Estimates for ideal, clean interfaces

crystal & functional & remark & ideal work of separation [J/m^2] \\
\hline
Nb3Si(110) (P4_2/n) covered by HfH2(101) (I4/mmm) & ML-r²SCAN+rVV10 & - & 3.33 \\
Tl(0001) (P6_3/mmc) covered by MgAu(111) (Pm-3m) & ML-r²SCAN+rVV10 & - & 1.32 \\
I4/mmm WSi2(001) on Pm-3m Ti3AlC(100) & ML-r²SCAN+rVV10 & - & 3.64 \\
YAlO3(001) (Pnma) covered by Bi2Te3(0001) (R-3m) & ML-r²SCAN+rVV10 & - & 0.32 \\
ZnAl2Se4(100) (I-4) covered by Ti3Al(20-21) (P6_3/mmc) & ML-r²SCAN+rVV10 & this method failed a lab check: work of separation & 1.84 \\
Zr3Te(110) (I-4) covered by ScSb(100) (Fm-3m) & ML-r²SCAN+rVV10 & - & 2.22 \\
Ge(110) (Fd-3m) covered by Cs2SnCl6(110) (Fm-3m) & ML-r²SCAN+rVV10 & - & 0.68 \\
P-6m2 MoP(0001) on I4/mcm Zr2Si(101) & ML-r²SCAN+rVV10 & - & 4.1 \\
Rb2PtS2(011) (Immm) covered by RbO(011) (Immm) & ML-r²SCAN+rVV10 & - & 0.27 \\
ZrO2(001) (P4_2/nmc) covered by MoGe2(101) (Pnma) & ML-r²SCAN+rVV10 & this method failed a lab check: work of separation & 1.21 \\
MoO3(100) (Pnma) covered by Ta2AlC(0001) (P6_3/mmc) & ML-r²SCAN+rVV10 & this method failed a lab check: work of separation & 3.36 \\
Hf2Si(001) (I4/mcm) covered by TaTe4(100) (P4/mcc) & ML-r²SCAN+rVV10 & - & 3.02 \\
BaSnF6(11-20) (R-3) covered by TaNi3(001) (Pmmn) & ML-r²SCAN+rVV10 & this method failed a lab check: work of separation & 0.54 \\
Y2Si2O7(110) (thortveitite structure)/Os(0001) interface & ML-r²SCAN+rVV10 & this method failed a lab check: a work of adhesion's change between two substrates & 1.05 \\
LuTaO4(010) (P2/c) covered by Co(0001) (P6_3/mmc) & ML-r²SCAN+rVV10 & this method failed a lab check: work of separation & 0.81 \\
RbI(110) (Fm-3m) covered by Hf3Ge(110) (P4_2/n) & ML-r²SCAN+rVV10 & this method failed a lab check: work of separation & 0.71 \\